Machine-learning estimates (not calculations)

- KVO2(OH)2 (Fdd2), (001) surface: ML-r2SCAN meta-GGA surface energy per unit area 0.27 J m-2
- Rb$_2$NaHgHF$_5$(1 1 2) slab (I4mm, tetragonal): ML-r2SCAN meta-GGA surface energy per unit area 0.25 J m-2
- Ag2ScRuO5(001) slab (I4mm, no. 107): ML-r2SCAN meta-GGA surface energy per unit area 0.76 J m-2
- CsK$_2$Y$_6$Cu$_3$Se$_{12}$(0 0 1) slab (P2$_1$/c, monoclinic): ML-r2SCAN meta-GGA surface energy per unit area 0.37 J m-2
- Ca4Al6O12S (I-43m), (110) surface: ML-r2SCAN meta-GGA surface energy per unit area 1.48 J m-2
- La$_2$IrO$_6$(0 1 0) slab (P2$_1$2$_1$2$_1$, orthorhombic): ML-r2SCAN meta-GGA surface energy per unit area 0.93 J m-2
- Sc3TiN4 (R-3m), (10-17) surface: ML-r2SCAN meta-GGA surface energy per unit area 2.04 J m-2
- Li2GaBO4 (I-4), (110) surface: ML-r2SCAN meta-GGA surface energy per unit area 1.26 J m-2
- Nb2SnC (P-3m1), (0001) surface: ML-r2SCAN meta-GGA surface energy per unit area 0.53 J m-2
- CsBiO3 (R3), (01-12) surface: ML-r2SCAN meta-GGA surface energy per unit area 0.32 J m-2
- RhIr$_5$In$_2$(1 3 1) slab (Cmmm, orthorhombic): ML-r2SCAN meta-GGA surface energy per unit area 1.79 J m-2
- ordered Zn$_{0.2}$Mg$_{0.8}$Te(2 1 1) slab (I$\bar{4}$, tetragonal): ML-r2SCAN meta-GGA surface energy per unit area 0.44 J m-2
- Y$_3$Fe$_3$Bi$_2$Se$_6$O$_6$(1 0 0) slab (P$\bar{1}$, triclinic): ML-r2SCAN+U surface energy per unit area 0.45 J m-2
- Yb2Cu3O7 (P63/mmc), (0001) surface: ML-r2SCAN meta-GGA surface energy per unit area 0.82 J m-2
- Na$_4$PaU$_3$N$_8$(0001) slab (R$\bar{3}$m, rhombohedral): ML-r2SCAN meta-GGA surface energy per unit area 0.67 J m-2
- Ag$_2$Al(10$\bar{1}$2) slab (P6$_3$/mmc, hexagonal): ML-r2SCAN meta-GGA surface energy per unit area 0.98 J m-2